Approximate values: calculated results with some random noise added.

If you need the E_mig along [0 0 1] for migration of the Al interstitial in α-quartz GeO2 (#152, q=+3), approximate DFT (r2SCAN) gives about 0.32 eV.
For a pair made of C incorporated on the O sublattice and Hf incorporated on the Al sublattice (CO–HfAl) in alpha-Al2O3 (remark: C_O–Hf_Al(+5) may not be converged; C_O–Hf_Al(+4) may not be converged; the host may rearrange around C_O–Hf_Al(+4); the host may rearrange around C_O–Hf_Al(+5)), we find the approximate hybrid DFT (HSE06) (5+/4+) transition level above the valence band to be 0.62 eV.
This section concerns vacancy-assisted diffusion of substitutional Si on In sites in zinc-blende InP (#216, q=-2), whose maximum E_saddle among steps that move the dopant in approximate hybrid DFT (HSE06) is about 2.8 eV.
Question: For a pair made of Zr incorporated on the Ga sublattice and an O vacancy (ZrGa–VO) in β-Ga2O3 (remark: Zr_Ga–v_O(+3) has rearranged away from the named sites), what is the (3+/1+) transition level above the valence band in approximate PBE0? Answer: 2.9 eV.
In this work, the E_seg at the most stable site for Ru alloyed with Ta (T = 850 K) at the approximate DFT (r2SCAN) level is -0.5 eV.
Turning to LaMg3(111) on a BaAl2O4(0001) substrate (remark: this method failed a lab check: a barrier's change between two metals on one substrate), the approximate r2SCAN+rVV10 with HSE06 band edges hole injection barrier amounts to about 5.16 eV.
The electron SBH shift obtained with approximate r2SCAN (Ansatz, unrelaxed, cells: 2, k points: 3) for the P-for-Si substitution in layer 2 of a-Ni0.50(Si,Ge)0.50/Si0.5Ge0.5 interface sample 4 (site 1, NN: 3 Ge + 1 Si) is about -0.16 eV.
System: a pair made of F incorporated on the O sublattice and an O vacancy (FO–VO) in bixbyite In2O3; functional: approximate DFT (r2SCAN); association energy (positive = bound) for (F_O-V_O)^{3+} formed from F_O^{1+} + V_O^{2+}: -0.7 eV.
The approximate DFT (r2SCAN) number for the ΔE_seg (Si0.5Ge0.5 bulk → interface) of the Si0.5Ge0.5/Si(111) heterojunction with Li incorporated interstitially at the interface (1.95×10¹⁴/cm²) (remark: the alloy is an ordered stand-in) is about 0.0 eV.
With exchange and correlation described by approximate HSE06+SOC, the valence-band offset (InSb minus InAs0.375Sb0.625) for the InSb/InAsSb (Sb fraction 0.625) interface grown on InAs0.375Sb0.625(001) (remark: a layer has next to no gap) is about 0.42 eV.
